Rough figures, taken from calculations and perturbed at random

Calculations on the C interstitial, q = 0 in cuprite Cu2O with approximate r2SCAN (remark: In r2SCAN the search met a form with two or more host atoms on other elements' sites, 1.3 eV under the path's top) yield an energy barrier for diffusion (excluding formation) (in all three dimensions) of 1.1 eV. Calculations on Al on the Ge site paired with Si substituting for Ge in α-quartz GeO2 (P3121) with approximate HSE06 yield a binding energy (positive if they attract) (Al_Ge(0) + Si_Ge(0) → Al_Ge–Si_Ge(0)) of 0.51 eV. With approximate HSE06, we obtain for Al on Hf's site next to In on Hf's site in monoclinic HfO2 (remark: the host may rearrange around Al_Hf–In_Hf(0)) a binding energy for all-neutral constituents of 1.74 eV. With approximate HSE06, we obtain for the Ti-on-Hf substitution and one Ga atom in place of a host Hf atom on neighbouring sites in HfZrO4 (Pc) (an ordered alloy) a binding energy (positive if they attract) (between neutral defects) of 0.41 eV.